ML estimates for real and hypothetical materials:

[ML-r2SCAN with HSE06 band edges] calcium nitride fluoride (Fd-3m), substitutional Sc on the Ca site (ScCa) (remark: further charges may be stable): transition level above valence band (0/-1) = 2.5 eV
[ML-HSE06] K2Ca6Ge4O15 (P2/c), K on the Ca site (KCa) (remark: further charges may be stable): transition level above valence band (0/-1) = 0.7 eV
[ML-HSE06] Y3O4Br (Cmcm), substitutional N on the O site (NO) (remark: further charges may be stable): transition level above valence band (0/-1) = 2.4 eV
[ML-r2SCAN with HSE06 band edges] zinc tin phosphide (I-42d), substitutional Ir on the Sn site (IrSn) (remark: further charges may be stable): transition level above valence band (0/-1) = 1.0 eV
[ML-r2SCAN+rVV10 with HSE06 band edges] ordered In0.2Ga0.8Sb (Imm2), substitutional Yb on the In site (YbIn) (remark: further charges may be stable): transition level above valence band (0/-1) = 0.1 eV
[ML-r2SCAN with HSE06 band edges] Cu3In2GaSe6 (C2), substitutional vanadium on the Ga site (remark: further charges may be stable): transition level above valence band (0/-1) = 1.2 eV
[ML-r2SCAN with HSE06 band edges] In2O3 (Pbcn), Mn on In's site (remark: further charges may be stable): transition level above valence band (0/-1) = 2.6 eV
[ML-DD-RSH-CAM] BaIn2Te2Se2 (Cccm), P on Se's site (remark: further charges may be stable): transition level above valence band (0/-1) = 1.1 eV
[ML-r2SCAN with HSE06 band edges] Rb2PdF6 (Fm-3m), H interstitial (H_i) (remark: further charges may be stable): transition level above valence band (0/-1) = 3.9 eV
[ML-r2SCAN+rVV10 with HSE06 band edges] ordered SiSe0.5S1.5 (Cm), substitutional Zn on the Si site (ZnSi) (remark: further charges may be stable): transition level above valence band (0/-1) = 1.4 eV
[ML-r2SCAN with HSE06 band edges] orthorhombic perovskite yttrium cobaltite, substitutional vanadium on the Co site (remark: further charges may be stable): transition level above valence band (0/-1) = 2.9 eV
[ML-HSE06] TaI2Cl2 (Immm), substitutional S on the Cl site (SCl) (remark: further charges may be stable): transition level above valence band (0/-1) = 1.1 eV
[ML-DD-RSH-CAM] LiGaGe (F-43m), Li on the Ga site (LiGa) (remark: further charges may be stable): transition level above valence band (0/-1) = 0.0 eV
[ML-HSE06] Cd5SeS4 (R3m), Li on Cd's site (remark: further charges may be stable): transition level above valence band (0/-1) = 0.1 eV
[ML-HSE06] ordered InAs0.5P0.5 (R3m), substitutional Ge on the As site (GeAs) (remark: further charges may be stable): transition level above valence band (0/-1) = 0.1 eV
[ML-HSE06] BaCdGaF7 (P21/c), Zn on F's site (remark: further charges may be stable): transition level above valence band (0/-1) = 5.5 eV